- 1L WSe2–amorphous Lu0.6P0.4O1.16N0.5 interface: ML-r²SCAN with hybrid band edges (remark: a learned potential made the glass; this method failed a lab check) electron barrier 2.23 eV
- 1L TiS3 in contact with NbN(100): ML-r²SCAN+rVV10 unrelaxed work of separation 2.42 J/m²
- β-Al0.25Ga1.75O3/β-Al1.25In0.25Ga0.5O3 on β-Al1.5In0.5O3(001): an ML model of a dielectric-dependent hybrid + spin-orbit coupling (remark: this method failed a lab check) electron barrier from the first layer into the second 0.45 eV
- YPSe3S in P-1, Mn on Y's site: ML-HSE06 (remark: further charges may be stable) transition level above valence band (0/-1) 0.65 eV
- junction between Mg0.875Cd0.125Se and InP0.875As0.125 on InAs0.25P0.75(001): ML-HSE06 + spin-orbit coupling (remark: this method failed a lab check) hole barrier from the first layer into the second -1.23 eV
- amorphous Hf47Nb25La18Zr10 oxide: ML-r²SCAN with HSE06's shift (remark: a learned potential made the glass; this method failed a lab check) predicted Tauc gap 4.53 eV
- Ag(001) coating on wurtzite-structured AlN(10−10): ML-r²SCAN+rVV10 with HSE06 band edges electron barrier 3.14 eV
- iron aluminum silicide (FeAl6Si2) in P-62m, #189, (30-32)-oriented surface: ML-r2SCAN adsorption energy of Cl by r2SCAN -1.96 eV
- a-SiO2/a-HfO2 heterostructure with a ternary oxide interlayer of 50 cation% Sn and 50 cation% Ta: ML-r2SCAN (remark: a learned potential made the glass; this method failed a lab check; the HfO2 is largely crystalline) threshold shift -0.168 V
- tetragonal CsAuCl3(112) with a WC-type MoP(10-11) overlayer: ML-r²SCAN+rVV10 (remark: this method failed a lab check) work of separation 1.64 J/m²
- junction between In0.8125Ga0.1875As0.875Sb0.125 and Al0.9375In0.0625Sb on In0.0625Ga0.9375Sb(001): ML-HSE06 + spin-orbit coupling (remark: this method failed a lab check) hole barrier from the first layer into the second -0.05 eV
- Au, dilute Rh solute: ML-r2SCAN heat of solution from its element 0.53 eV
- Mn2Si8Ag5Sn in I4/mmm, #139, neutral Mn vacancy (VMn), Mn-rich chemical potentials: ML-r2SCAN formation energy 1.72 eV
- lithium yttrium titanium sulfide (Li3Y2TiS6) in C2/m, #12: ML-r²SCAN+rVV10 (remark: without LO-TO splitting) highest zone-center phonon 356 cm-1
- intermetallic NbZn7 in Fm-3m, #225: ML-r2SCAN bulk modulus 110 GPa
- magnesium beryllium nitride (Mg8BeN6) in P6_3/mcm, #193, (10-10)-oriented surface, from the bulk band edges: ML-HSE06 ionization potential 4.57 eV
- amorphous SiO2/HfO2 with an oxide layer of 50% Tl and 50% Ge: ML-r2SCAN (remark: a learned potential made the glass; this method failed a lab check; the HfO2 is largely crystalline) threshold shift -0.819 V
- intermetallic SrPt2In3 (130) surface in Cmcm, #63: ML-r2SCAN work function 3.66 eV
- a-Ga68Sb12Si10Te10: ML-r²SCAN with HSE06's shift (remark: a learned potential made the glass; this method failed a lab check) predicted Tauc gap 0.62 eV
- hexagonal PbI2(0001) [4H polytype]/SiO2(100) [P4_12_12] interface, fit 2: ML-r²SCAN+rVV10 with HSE06 band edges valence offset (film less substrate) 2.47 eV
- amorphous Si93Y7 oxynitride with 10% N: ML-r2SCAN (remark: a learned potential made the glass) formation energy -2.73 eV/atom
- GaN–amorphous Ge0.4Zr0.6O2 interface: ML-r²SCAN with hybrid band edges (remark: a learned potential made the glass; this method failed a lab check) electron barrier 1.58 eV
- lanthanum scandium selenide (LaSc3Se2) in Pnnm, #58, (100)-oriented surface: ML-r²SCAN+rVV10 work function 3.26 eV
- Hf2Co2In in P4/mbm, (201) surface: ML-RPBE adsorption energy of O by RPBE -1.89 eV